Surrogate-model predictions for real and hypothetical materials (not simulated directly):

Hf6PdCa3 (P2_1/m, No. 11), point defect V_Ca[0], in the calcium-rich limit
functional: ML-r2SCAN
formation energy E_f: 1.7 eV

AsPO5 (C2/c), neutral As vacancy, As-rich
functional: ML-r2SCAN
formation energy E_f: 10.2 eV

BaSrMg2Ta2N6 (Amm2, No. 38), point defect V_N[0], in the nitrogen-rich limit
functional: ML-r2SCAN
formation energy E_f: 3.2 eV

CeRh2Zn9 (I4_1/amd, No. 141), point defect V_Zn[0], in the zinc-rich limit
functional: ML-r2SCAN
formation energy E_f: 1.2 eV

Nb2SiCr (P6_3/mmc, No. 194), point defect V_Cr[0], in the chromium-rich limit
functional: ML-r2SCAN
formation energy E_f: 1.6 eV

Sr2CoCu2Ge3S2O8 (P2_1/m, No. 11), point defect V_O[0], in the oxygen-rich limit
functional: ML-r2SCAN
formation energy E_f: 3.4 eV

C4H6N10 (P2_1/c, No. 14), point defect V_C[0], in the carbon-rich limit
functional: ML-r2SCAN
formation energy E_f: 0.6 eV

KLi2Al3AsP3 (Imm2, No. 44), point defect V_Al[0], in the aluminum-rich limit
functional: ML-r²SCAN+rVV10
formation energy E_f: 4.0 eV